In place of calculations or measurements, all entries below give a machine-learned model's estimate of what the named method would yield. Some random noise has been added.

For the interstitial binding energy (relative to the existing neutral cluster and a distant neutral interstitial, positive if bound) for the defect in germanium made by adding the B_i defect to a vacant site bordered by three Al in substitutional positions, the surrogate HSE06 value is 4.90 eV.
If you need the complex binding energy (sum of the two neutral formation energies minus that of the neutral pair) for an interstitial Pt atom and C on the Si sublattice in adjacent positions in the SiGe lattice, surrogate HSE06 gives 0.48 eV.
Within surrogate HSE06, the binding energy (drop in energy from two distant neutral defects to one neutral pair) for the 1NN complex of the Be-on-Ge substitution with Sn at a site normally held by Ge in SiGe comes to about 0.18 eV.
Entry for Mg on a host lattice site with one Sn atom in place of a host Ge atom as its nearest neighbour in Ge: surrogate HSE06 neutral complex binding energy = 0.5 eV.
Using surrogate HSE06, we find that the stepwise interstitial binding energy for an interstitial Cu atom trapped by a vacancy decorated with two Mg on adjacent substitutional sites in germanium (remark: all defects neutral) is 1.6 eV.
Density functional theory with surrogate HSE06 puts the stepwise interstitial binding energy for an extra Pd atom between lattice sites attached to a vacancy whose nearest neighbours include three Al in silicon (remark: all defects neutral) at 2.8 eV.
